These calculated values have been blurred a little, so none is exact.

Applied to migration of the Cr_Ni–V_Ni pair in orthorhombic NiSi, approximate r²SCAN gives the upper bound on the migration barrier (in all three dimensions) as about 2.33 eV.
Here the metastable transition level below conduction band (-2/-3) for Al substituting for Si adjacent to an O interstitial defect in 4H-CSi is given by approximate HSE as 1.0 eV.
[approximate HSE06 + spin-orbit coupling] The hole barrier from the first layer into the second for InAs0.875Sb0.125/Al0.4375Ga0.5625Sb on GaAs0.3125Sb0.6875(001) is -0.2 eV.
We report the approximate HSE energy relative to the main interface site (in place of Ga, in the fourth atomic layer of GaSb) for Cd in place of Ga at the interface of InAs on GaSb(001) (1.33×10¹⁴ per cm²) as about 0.05 eV.
As for Sc substituting for Al, Ga or In at the In0.5Al0.5As/In0.5Ga0.5As(001) interface (1.44×10¹⁴ per cm²), the segregation energy (from the interior of In0.5Ga0.5As) with approximate HSE comes out at -0.02 eV.
Approximate r²SCAN predicts the binding energy (positive if they attract) (Nb_Hf(0) + Si_Hf(0) → Nb_Hf–Si_Hf(0)) for Nb substituting for Hf adjacent to Si substituting for Hf in monoclinic HfO2 (P2_1/c, monoclinic) to be -0.22 eV.
Here the work of separation for I41/amd Sn(110) on Fm-3m ScSb(100) is given by approximate r²SCAN+rVV10 as 1.0 J/m².
The approximate r²SCAN binding energy (positive if they attract) (Mg_C(-2) + C_i(0) → Mg_C–C_i(-2)) for Mg on C's site next to interstitial C in C (Fd-3m) is 1.94 eV.
We report the approximate HSE binding energy (positive if they attract) (Fermi level at the conduction band's bottom) for Hf substituting for La adjacent to Si substituting for La in hexagonal La2O3 (P-3m1, trigonal) (remark: Hf_La–Si_La(-2) has rearranged away from the named sites; the host may rearrange around Hf_La–Si_La(-2)) as 0.5 eV.
For migration of the Ru_Pt–V_Pt pair in fcc Pt (remark: The final single points moved r2SCAN's barrier by -0.27 eV, so it depends on the k-points, or on which electronic state a run finds), we find the approximate r²SCAN activation energy of diffusion to be about 2.4 eV.
Approximate r²SCAN migration barrier (in all three dimensions) for Mn migration by the vacancy mechanism in Ta (Im-3m, bcc, on Ta's site, paired with a vacancy of Ta): 0.7 eV.
For the hole barrier from the first layer into the second of the ZnSSe (Se content 93.75%)–ZnSTe (Te content 37.5%) heterointerface, strained to ZnS0.625Te0.375 (001), approximate HSE06 + spin-orbit coupling yields about -0.40 eV.
For reference, the approximate HSE migration barrier (in all three dimensions) for N_i migration in fluorite-type CaF2 (charge state +1, unpaired electrons: 2) is 0.83 eV.
The value we adopt for the approximate r²SCAN lowest energy found relative to the nearest pair (charge -1, 4.09 Å apart) of N substituting for O adjacent to Ti substituting for Hf in HfO4Zr (Pc, monoclinic, an ordered alloy) is about 0.2 eV.
